1. Nb3FeCo2Cu2Ni8 in P4mm, No. 99: ML-DFT (r2SCAN) plasma frequency 2.78 eV
2. Ti2Nb2O9/GaN: ML-r²SCAN with hybrid band edges (remark: a learned potential made the glass; this method failed a lab check) electron barrier 0.72 eV
3. GaSb(110) contacted by VRh: ML-r²SCAN with HSE06 band edges (remark: this method failed a lab check) electron barrier 0.37 eV
4. Ag7AsS6 in Cm, No. 8, Ag vacancy (VAg), at the allowed chemical potentials that minimize its formation energy: ML-r²SCAN with HSE06 band edges (remark: further charges may be stable) formation energy with Fermi level in mid gap 0.33 eV
5. Nb (niobium) in P6_3/mmc, No. 194, W at infinite dilution: ML-DFT (r2SCAN) heat of solution from its element 0.12 eV
6. CaYCo2Si4 in Amm2, No. 38: ML-DFT (r2SCAN) bulk modulus 116 GPa
7. monolayer MoSi2N4 on a Cr(110) electrode: ML-r²SCAN+rVV10 unrelaxed work of separation 0.98 J/m²
8. Al26.1Si13.1Zr2.9O31.3N26.6 glass: ML-r²SCAN+rVV10 (remark: a learned potential made the glass) Young's modulus 180 GPa
9. InGeP in C2/m, No. 12: ML-DFT (r2SCAN) estimated band gap 0.10 eV
10. HZO glass (Zr:Hf = 66:34): ML-r²SCAN+rVV10 (remark: a learned potential made the glass) density 6.88 g/cm³
11. NaEuO2 in P6_3/mmc, No. 194: ML-DFT (r2SCAN) hole mass 3.5 m_e
12. zinc germanium tungsten oxide glass (Zn0.7Ge0.24W0.06O1.36): ML-r²SCAN+rVV10 (remark: a learned potential made the glass) formation energy -1.70 eV/atom